Within ML-r²SCAN and r²SCAN+rVV10, Ba2GaSbS5 in #36 is found to have a static dielectric constant of 23.7.

Within ML-r²SCAN+U and HSE06, SrV3O5 in #11 is found to have a static dielectric constant of 19.8.

RbNaDy2O4 in #194 was studied in ML-hybrid DFT (HSE06), where its static dielectric constant equals 14.2.

Zn4OSe3 in P-43m was studied in ML-DFT (r2SCAN), where its static dielectric constant equals 11.4.

ZnMnSi2O6 in #15 was studied in ML-PBEsol+U, where its static dielectric constant equals 8.0.

TlSrTaS4 in #11 was studied in ML-r²SCAN and r²SCAN+rVV10, where its static dielectric constant equals 12.5.

Within ML-r²SCANh, Ca2Sn3O8 in C2/m is found to have a static dielectric constant of 8.9.

Within ML-r²SCAN and r²SCAN+rVV10, Sr2Sb2S5 in #14 is found to have a static dielectric constant of 16.8.

Cu2BeSiTe4 in #82 was studied in ML-DFT (r2SCAN), where its static dielectric constant equals 11.8.

LiPS2 in #166 was studied in ML-DFT (r2SCAN), where its static dielectric constant equals 54.6.

Ga13Sb8P5 in #82 was studied in ML-DFT (r2SCAN), where its static dielectric constant equals 14.9.

Within ML-r²SCAN+U and PBEsol+U, In3VO6 in #148 is found to have a static dielectric constant of 13.7.